Surrogate-model predictions

formula & functional & remark & result \\
\hline
zinc silicon nitride (100) covered by HoHg (100) & estimated r2SCAN+rVV10 & this method failed a lab check: work of separation & ideal work of separation (W_sep) 2.92 J/m^2 \\
Pm-3m ThRh3(100) on I-42d MgSiAs2(001) & estimated r2SCAN+rVV10 & this method failed a lab check: work of separation & ideal work of separation (W_sep) 4.28 J/m^2 \\
calcium selenide (100) covered by yttrium fluorosulfide (101̄0) & estimated r2SCAN+rVV10 & - & ideal work of separation (W_sep) 0.37 J/m^2 \\
cobalt monogermanide (110) covered by LaMg₂ (100) & estimated r2SCAN+rVV10 & - & ideal work of separation (W_sep) 2.87 J/m^2 \\
calcium (001) on top of TiO2-terminated barium titanate (001) (cubic perovskite structure) & estimated r2SCAN+rVV10 & this method failed a lab check: a work of adhesion's change between two substrates & separation work 2.63 J/m^2 \\
KPrS₂ (101̄4) covered by tin dioxide (101) & estimated r2SCAN+rVV10 & - & ideal work of separation (W_sep) 0.94 J/m^2 \\
copper aluminum ditelluride (110) covered by Hf₃Si₂ (100) & estimated r2SCAN+rVV10 & this method failed a lab check: work of separation & ideal work of separation (W_sep) 1.95 J/m^2 \\
indium (101) covered by cobalt monosilicide (110) & estimated r2SCAN+rVV10 & - & ideal work of separation (W_sep) 1.55 J/m^2 \\
zinc selenide (110) covered by CoPt (100) & estimated r2SCAN+rVV10 & this method failed a lab check: work of separation & ideal work of separation (W_sep) 1.54 J/m^2 \\
Pnma FeB(110) on Fm-3m NbN(100) & estimated r2SCAN+rVV10 & - & ideal work of separation (W_sep) 2.44 J/m^2 \\
cadmium diphosphide (100) covered by CoGa (110) & estimated r2SCAN+rVV10 & this method failed a lab check: work of separation & ideal work of separation (W_sep) 1.14 J/m^2 \\
lithium zinc phosphide (110) covered by indium antimonide (110) & estimated r2SCAN+rVV10 & - & ideal work of separation (W_sep) 0.53 J/m^2 \\
Cu₃Au (111) on top of palladium silicide (112̄1) (Fe2P structure) & estimated r2SCAN+rVV10 & this method has passed no lab check, and failed one on pairs that react & separation work 2.81 J/m^2 \\
SrTl (110) covered by magnesium diboride (101̄0) & estimated r2SCAN+rVV10 & - & ideal work of separation (W_sep) 1.91 J/m^2 \\
Fm-3m ScS(100) on Pnma Pt2Ge3(100) & estimated r2SCAN+rVV10 & - & ideal work of separation (W_sep) 1.81 J/m^2 \\
Nb₃Te (100) covered by TiIr₃ (100) & estimated r2SCAN+rVV10 & - & ideal work of separation (W_sep) 5.15 J/m^2 \\